Approximate values from a learned model for real and hypothetical materials.

ML-HSE run on a-Te89Ge11 (remark: a learned potential made the glass) finished: predicted electronic gap not counting tail states = 1.17 eV
ML-r²SCAN run on Tb2ReO5 (space group #85) finished: hole effective mass = 3.15 m_e
ML-r2SCAN+rVV10 run on amorphous Al2O3/TiO2-doped HfO2 (17.6 mol% Al2O3 and 7.1 mol% TiO2) (remark: a learned potential made the glass) finished: Young's modulus of elasticity = 151 GPa
ML-r²SCAN run on CuGa3O6 (space group #185) finished: optical dielectric constant = 6.27
ML-r²SCAN run on SnPtAuIn (space group #216) finished: heat of formation = -0.29 eV per atom
ML-HSE run on Li2Mg2TeO6 (space group C2/m) finished: predicted band-gap energy = 5.26 eV
ML-r²SCAN run on Sc3Ni8Au (space group #160) finished: plasma frequency = 2.77 eV
ML-r²SCAN run on Cr in the Pt matrix (T = 550 K) finished: grain boundary segregation free energy = 0.07 eV
ML-r²SCAN run on Sc3FeC4 on 4H-SiC(0001) finished: interfacial energy = 1.60 J/m²
ML-r2SCAN+rVV10 run on CeO2 (111)/CuAu (101) interface (remark: this method failed a lab check) finished: ideal work of separation = 1.03 J/m²
ML-r2SCAN+U and HSE06 run on Cu2InSbO6 (space group #146) finished: optical dielectric constant = 4.45
ML-r²SCAN run on Li3Mn4CuP4 (space group #49) (remark: without LO-TO splitting) finished: highest optical phonon frequency at Γ = 401 cm⁻¹
ML-r²SCAN run on PtCoO2 deposited on Ga2AsP (001) finished: interfacial energy = -1.71 J/m²
ML-r2SCAN with HSE06 band edges run on aluminium nitride (space group #186), Nb-for-Al substitution, in the growth limit that most favours this defect (remark: further charges may be stable) finished: formation energy for E_F in the middle of the band gap = 2.46 eV
ML-r²SCAN run on Pd2Si deposited on SiGe (001) finished: interfacial energy = 0.96 J/m²
ML-r²SCAN run on HfGa3 deposited on Si (111) finished: interfacial energy = 1.02 J/m²
ML-HSE run on CrIr9As2 (space group #123) finished: predicted band-gap energy = 0.00 eV
ML-r2SCAN+rVV10 with HSE06 band edges run on Sc2Si2O7 (110)/Cr (110) interface finished: Schottky barrier Φ_n = 1.60 eV
ML-r²SCAN run on Li2TiO3 (space group C2/c), (001) surface finished: γ_surf = 0.99 J/m²
ML-r2SCAN+rVV10 with HSE06 band edges run on NaScO2 (10-11) [R-3m]/TaBO4 (110) [I41/amd] heterojunction, lattice match 2 finished: valence band step from TaBO4 to NaScO2 = 1.10 eV
an ML model of a dielectric-dependent hybrid + spin-orbit coupling run on BaZrO3–PbSnO3 heterointerface, coherently strained to (001)-oriented LSAT (remark: this method failed a lab check) finished: conduction band step from BaZrO3 to PbSnO3 = -1.17 eV
ML-r2SCAN+rVV10 with HSE06 band edges run on MoS2 (0001) [R3m]/SiC (100) [F-43m] heterojunction finished: valence band step from SiC to MoS2 = 1.27 eV
ML-r2SCAN+rVV10 run on K2ScNpTe4 (space group #10) finished: CBM effective mass = 0.67 m_e
ML-r²SCAN run on a-Si0.61La0.22Y0.17O1.29N0.34 (remark: a learned potential made the glass) finished: formation energy per atom = -2.84 eV per atom